Estimates, from a fitted model

For each compound: ML-estimated modulus of rigidity [GPa]; ML-estimated mean atomic volume [Å³]; ML-estimated formation energy [eV/atom]
SnP2: 34.2, 20.5, -0.13
Co85As15: 66, 11.72, -0.06
Zn0.94Cd0.06: 38.9, 15.54, -0.04
GaBW: 138, 11.85, -0.22
Nb3InN: 82, 15.49, -0.63
Nb2AlB: 122, 14.48, -0.58
Dy2Ga2SrTe7 (I4/mmm): 17.5, 31.9, -1.16
VBMo (Im-3m): 178, 11.22, -0.58
SiMo5P2: 118, 14.14, -0.49
ErIn4V2 (I4/mmm): 53, 20.2, -0.22
SmCo2B2: 96, 12.31, -0.53
SnSi3Te4 (R3m): 15.7, 28.3, -0.20
Nd0.78Y0.22: 17.2, 33.5, -0.05
Ge2Cl2O: 9.5, 23.7, -1.07
MgH2SSe0.1O3.9 (Pnma): 25.9, 10.48, -1.71
CdInAgSe3: 13.9, 27.6, -0.55
Co4Sn13: 43.6, 21.2, -0.10
Ta1.9V0.1O5: 69, 13.20, -3.02
Ti3Al0.4Sn0.7C1.8: 115, 13.46, -0.83
tantalum monosulfide: 99, 15.57, -0.92
B0.98In0.02As: 119, 13.94, -0.14
ytterbium digermanide (P6222): 39.9, 20.7, -0.60
Sr3Bi2O6: 31.8, 17.66, -2.27
Ti3Si0.4Ge0.6C2: 133, 12.15, -0.90